At the ML-r²SCAN level, B2 cerium monophosphide shows a bulk elastic modulus of 76 GPa.
At the ML-r²SCAN level, Mo2Ni21B7 (Fm-3m) shows a bulk elastic modulus of 261 GPa.
According to ML-HSE06, a (31-2)-oriented monoclinic BiTe2 surface (C2/m) (from the bulk band edges) has a VBM depth below vacuum of 5.11 eV.
At the ML-r2SCAN+U and HSE06 level, orthorhombic Y2NiSiO6 (Pca2_1) shows a static dielectric constant κ of 11.7.
At the ML-PBEsol level, a (110)-oriented cubic Y2Rh6Si surface (Fm-3m) shows a work function φ of 4.17 eV.
According to an ML model of a dielectric-dependent hybrid+SOC, the β-In0.25Ga1.75O3–β-Al1.25In0.25Ga0.5O3 heterointerface (substrate: β-Al1.5In0.25Ga0.25O3(−201)) (remark: this method failed a lab check) has a ΔEc (second layer relative to the first layer) of 0.83 eV.
At the ML-r²SCAN level, monoclinic Zr5Fe2As2Ir (Pm) shows a shear modulus of 64 GPa.
At the ML-r2SCAN+rVV10 level, Pnma SrHfO3(010) on P21/m Zn3Mo2O9(001) (remark: this method failed a lab check) shows an ideal work of separation of 1.52 J/m².
At the ML-r2SCAN with HSE06 band edges level, a native O interstitial in C5A3 (C5A3) (remark: further charges may be stable) shows a (+1/0) CTL above the VBM of 0.92 eV.
At the ML-r2SCAN+rVV10 level, monoclinic Sr5Be4Al6As6P4 (P2/m) shows a shear modulus of 48.7 GPa.
At the ML-r²SCAN level, a dilute Nb solute in Y (I41/amd) shows an enthalpy of dissolution of the solute from its elemental form of 1.13 eV.
At the ML-r2SCAN+rVV10 level, single-layer α-In2Se3 (tetrahedral In down) in contact with IrO2(110) shows an ideal work of separation (unrelaxed) of 1.08 J/m².
At the ML-PBEsol+SOC level, monoclinic ZrPdSi3 (P2/m) shows an electrical resistivity at 300 K of 34.5 μΩ·cm.
According to ML-r2SCAN+rVV10, Cu(111) on Ta-ended Ta2AlC(0001) (211 MAX structure) (remark: this method failed a lab check) has an ideal work of separation of 4.43 J/m².
At the ML-r²SCAN level, tetragonal sodium lutetium tetrafluoride (NaLuF4) (P4/nbm) shows a static dielectric constant κ of 8.1.
At the ML-r2SCAN with HSE06 band edges level, a Pt2Ge contact to Si(110), with Zr segregated at the interface (remark: this method failed a lab check) shows a Schottky barrier height for electrons of 0.61 eV.